Estimated by a model fitted to DFT

Q: What does ML-estimated HSE06 hybrid DFT give for O on Zr's site next to interstitial H in monoclinic ZrO2 (P21/c)?
A: The association energy (positive if bound) for (O_Zr–H_i)^{3+} formed from O_Zr^{2+} + H_i^{+} is 0.58 eV.

Task: estimate the ML-estimated HSE06 hybrid DFT result for N on C's site next to interstitial Na in 4H-SiC (P63mc).
Answer: association energy (positive if bound) for (N_C–Na_i)^{0} formed from N_C^{+} + Na_i^{+} + 2 e⁻ 0.45 eV

Q: What does surrogate r2SCAN meta-GGA give for interstitial B diffusion in wurtzite AlN (#186) (q=+1)?
A: The migration barrier is 1.28 eV.

Q: What does estimated HSE06 hybrid DFT give for a Co interstitial neighboring a vanadium interstitial in A-type La2O3?
A: The association energy (positive if bound) for E_F = E_v + E_g/2 is -0.01 eV.

Task: estimate the ML-predicted r2SCAN meta-GGA result for B migration by the interstitial mechanism in YOF (R-3m) (rhombohedral, charge +1).
Answer: migration barrier 1.07 eV

Task: estimate the estimated r2SCAN meta-GGA result for interstitial Ti diffusion in orthorhombic Si2N2O (#36) (q=+1).
Answer: migration barrier 0.73 eV

Task: estimate the ML-predicted HSE06 hybrid DFT result for Al-site Ca neighboring Al-site Ga in theta-Al2O3.
Answer: association energy (positive if bound) for n-type limit, E_F = E_c -0.01 eV

Task: estimate the estimated HSE06 hybrid DFT result for Ag on Hf's site next to W on Hf's site in HfO2 (Pca21) (remark: shallow levels aren't counted).
Answer: (2+/3+) level's depth below the conduction band minimum 5.83 eV

Task: estimate the ML-predicted r2SCAN meta-GGA result for interstitial La diffusion in rutile GeO2 (#136) (q=+3).
Answer: migration barrier 2.26 eV

Task: estimate the ML-HSE06 hybrid DFT result for Ge-site In neighboring a Li interstitial in zinc-blende SiGe (ordered alloy).
Answer: association energy (positive if bound) for neutral defects 1.59 eV

Task: estimate the ML-HSE06 hybrid DFT result for In-site Zr neighboring a H interstitial in ZB InP (remark: shallow levels aren't counted).
Answer: (0/2+) level relative to the valence band maximum 0.81 eV

Q: What does surrogate r2SCAN meta-GGA give for interstitial Mg diffusion in bixbyite Y2O3 (#206) (q=0)?
A: The migration barrier is 0.95 eV.